| crystal | space group | method | remark | predicted E<sub>g</sub> [eV] |
|---|---|---|---|---|
| Sr2Pm9Dy3VIn6 | P4/mmm | ML-r2SCAN | 4f levels left out | 0.00 |
| Cs<sub>4</sub>Pr<sub>2</sub>Se<sub>3</sub>S<sub>4</sub> | P2, No. 3 | ML-r2SCAN | 4f levels left out | 1.27 |
| cesium lead mercury bromide (CsPbHgBr<sub>5</sub>) | C2/c, No. 15 | ML-r2SCAN+rVV10 | - | 2.21 |
| Sc<sub>2</sub>CH<sub>2</sub> | P-3m1, No. 164 | ML-r2SCAN | - | 0.00 |
| Ti-Pt-Al compound TiPt<sub>4</sub>Al | P3m1, No. 156 | ML-r2SCAN | - | 0.00 |
| BiB2Se6 | P42/mnm | ML-r2SCAN+rVV10 | - | 0.00 |
| Ca<sub>6</sub>VCuSi<sub>2</sub>Au<sub>8</sub> | P-3m1, No. 164 | ML-r2SCAN | - | 0.00 |
| molybdenum nitride (Mo<sub>5</sub>N<sub>3</sub>) | Pca2<sub>1</sub>, No. 29 | ML-r2SCAN | - | 0.00 |
| Th-Tl-In compound Th<sub>3</sub>Tl<sub>3</sub>In | C2/m, No. 12 | ML-r2SCAN | - | 0.00 |
| CsErAl<sub>2</sub>Sb<sub>2</sub>Te<sub>2</sub> | C2/c, No. 15 | ML-r2SCAN+rVV10 | 4f levels left out | 1.07 |
| Sr-Mg-Ir compound Sr<sub>2</sub>Mg<sub>3</sub>Ir<sub>4</sub> | Cmce, No. 64 | ML-r2SCAN | - | 0.00 |
| Cu<sub>9</sub>SbAs<sub>2</sub>S<sub>12</sub> | I-42m, No. 121 | ML-r2SCAN | - | 0.00 |